Machine-learned estimates follow: all values approximate what the named method would give, and none is a calculation or measurement. Some random noise has been added.

For a system consisting of the complex formed when an interstitial C atom joins a vacancy decorated with two B on adjacent substitutional sites in diamond-cubic Ge (remark: all defects neutral), the ML-predicted hybrid DFT (HSE06) interstitial trapping energy is about 4.3 eV.
When a substitutional iron impurity complexed with a substitutional ruthenium impurity (Fe$_\text{Si}$–Ru$_\text{Si}$) in diamond cubic Si is treated with ML-predicted hybrid DFT (HSE06), the binding energy of the complex for neutral defects (positive if bound) is 0.7 eV.
Note that the ML-predicted hybrid DFT (HSE06) binding energy (positive if they attract) (between neutral defects) for Al<sub>i</sub>–Ru<sub>i</sub> in zincblende SiGe (F-43m, chemically ordered alloy) is 1.3 eV.
The short answer is that the ML-predicted hybrid DFT (HSE06) E_b (positive = bound) for neutral defects for O at an interstitial site neighboring Mn at an interstitial site in diamond cubic Si is 0.6 eV.
The association energy (energy released on pairing) for neutral defects obtained with ML-predicted hybrid DFT (HSE06) for Hf_{Ge}-H_{Ge} in zinc-blende Si0.5Ge0.5 (ordered alloy structure) is 2.0 eV.
Using ML-predicted hybrid DFT (HSE06), we find that the binding energy (neutral pair from neutral constituents, energy cost of separating the pair) for the (In_{Ge}–Hf_{Ge}) defect complex in Ge is -0.2 eV.
Going by ML-predicted hybrid DFT (HSE06), the association energy (isolated defects minus complex) for neutral defects for a complex of a Mn interstitial defect and a vacant Si site in zinc-blende SiGe (an ordered alloy) should be 3.0 eV.
What does ML-predicted hybrid DFT (HSE06) give for the incremental interstitial binding energy of one Cl atom in an interstitial position added to the dopant-decorated vacancy SbV in diamond cubic silicon (remark: all defects neutral)? 3.8 eV.
Density functional theory with ML-predicted hybrid DFT (HSE06) puts the binding energy (positive if they attract) (between neutral defects) for a substitutional Ca atom next to a substitutional Zr atom in diamond cubic Si at 2.6 eV.
ML-predicted hybrid DFT (HSE06) puts the binding energy for neutral defects (positive if bound) for Ni$_{\mathrm{Ge}}$–Pt$_{\mathrm{Ge}}$ in zinc-blende Si$_{0.5}$Ge$_{0.5}$ (an ordered alloy) at 0.2 eV.
If ML-predicted hybrid DFT (HSE06) is used for the defect in silicon made by adding the Nb interstitial to a dopant-vacancy complex of composition BeV, the resulting trapping energy (energy released when the neutral cluster binds one more neutral interstitial) is 3.0 eV.
